Estimated by a model fitted to DFT

- PtSb(10-10) (P63/mmc) covered by Ni2In3(01-11) (P-3m1): ML-estimated r2SCAN+rVV10 W_sep 1.61 J m-2
- cesium fluoride (100) (Fm-3m) covered by diplatinum silicide (100) (I4/mmm): ML-estimated r2SCAN+rVV10 (remark: this method failed a lab check: work of separation) W_sep 0.42 J m-2
- KYS2(10-14) (R-3m) covered by Ir3Ge7(110) (Im-3m): ML-estimated r2SCAN+rVV10 (remark: this method failed a lab check: work of separation) W_sep 0.84 J m-2
- Pn-3m Cu2O(111) on Pnma BaCO3(100): ML-estimated r2SCAN+rVV10 W_sep 0.88 J m-2
- tantalum(111) (Im-3m) covered by TaIr3(100) (Pm-3m): ML-estimated r2SCAN+rVV10 W_sep 5.68 J m-2
- strontium indate (001) (Pnma) covered by Ca3AsN(100) (Pnma): ML-estimated r2SCAN+rVV10 W_sep 1.11 J m-2
- R3m KNO3(11-20) on I4/mmm La2O2Te(103): ML-estimated r2SCAN+rVV10 W_sep 0.54 J m-2
- potassium bromide (110) (Fm-3m) covered by zirconium silicate (100) (I41/amd): ML-estimated r2SCAN+rVV10 W_sep 0.41 J m-2
- rhodium(100) (Fm-3m) covered by Nb3Si2(100) (P4/mbm): ML-estimated r2SCAN+rVV10 W_sep 5.41 J m-2
- aluminum(001) deposited on dititanium nitride (101) (anti-rutile structure): ML-estimated r2SCAN+rVV10 (remark: this method has passed no lab check, and failed one on pairs that react) W_sep 2.93 J m-2
- magnesium(0001) (P63/mmc) covered by MgPd(100) (Pm-3m): ML-estimated r2SCAN+rVV10 W_sep 2.9 J m-2
- calcium(001) deposited on platinum silicide (111) (MnP structure): ML-estimated r2SCAN+rVV10 (remark: this method has passed no lab check, and failed one on pairs that react) W_sep 2.3 J m-2
- zirconium monosilicide (111) (Cmcm) covered by vanadium aluminum carbide (10-10) (P63/mmc): ML-estimated r2SCAN+rVV10 W_sep 2 J m-2
- titanium disilicide (001) (Cmcm) covered by TmIn3(110) (Pm-3m): ML-estimated r2SCAN+rVV10 W_sep 1.86 J m-2
- NdRhO3(100) (Pnma) covered by YRh2(100) (Fd-3m): ML-estimated r2SCAN+rVV10 (remark: this method failed a lab check: work of separation) W_sep 3.63 J m-2
- Ba2ZrS4(101) (I4/mmm) covered by indium monotelluride (111) (Fm-3m): ML-estimated r2SCAN+rVV10 (remark: this method failed a lab check: work of separation) W_sep 0.5 J m-2